Estimated by a model fitted to DFT

Compound & Theory & Remark & Work of separation [J/m2] \\
\hline
Im-3m Mo(110) on Pnma ZrPtGe(100) & ML-r²SCAN+rVV10 & - & 4 \\
YIr$_{2}$(110)/Ba$_{2}$TiO$_{4}$(10$\bar{1}$) stack & ML-r²SCAN+rVV10 & this method failed a lab check: work of separation & 1.5 \\
YbIn(100)/ErMg(111) stack & ML-r²SCAN+rVV10 & - & 2.4 \\
Bi$_{2}$MgO$_{6}$(110)/Na$_{2}$HgO$_{2}$(001) stack & ML-r²SCAN+rVV10 & - & 0.9 \\
Fm-3m Cu(111) on R-3c InF3(01-12) & ML-r²SCAN+rVV10 & this method failed a lab check: work of separation & 0.9 \\
Fm-3m Co2MnAl(110) on Fm-3m Co2FeAl(110) & ML-r²SCAN+rVV10 & - & 5.6 \\
Pnma PdGe(011) on P-6m2 TaN(10-10) & ML-r²SCAN+rVV10 & - & 1.2 \\
Pm-3m MgPd(110) on Fmmm Cs2P3(001) & ML-r²SCAN+rVV10 & this method failed a lab check: work of separation & 0.3 \\
Im-3m Mo(110) on C2/c Pd5B2(100) & ML-r²SCAN+rVV10 & - & 4.1 \\
KLaTe$_{2}$(11$\bar{2}$0)/PbSe(111) stack & ML-r²SCAN+rVV10 & - & 0.5 \\
TaO$_{2}$(110)/Zr$_{5}$Te$_{4}$(100) stack & ML-r²SCAN+rVV10 & - & 0.6 \\
Fm-3m CaO(100) on P21/c Ag2SiS3(001) & ML-r²SCAN+rVV10 & - & 0.7 \\
Pnma TiB(001) on C2/m Ga4GeO8(001) & ML-r²SCAN+rVV10 & this method failed a lab check: work of separation & 4.1 \\
Pm-3m SmRh(111) on Pm-3m LaPd3(100) & ML-r²SCAN+rVV10 & - & 3.3 \\
Pd(111) on top of SrVO$_{3}$(110) & ML-r²SCAN+rVV10 & this method has passed no lab check, and failed one on pairs that react & 1.3 \\
Pm-3m SmRh(111) on P42/mnm MoO2(100) & ML-r²SCAN+rVV10 & - & 2.6 \\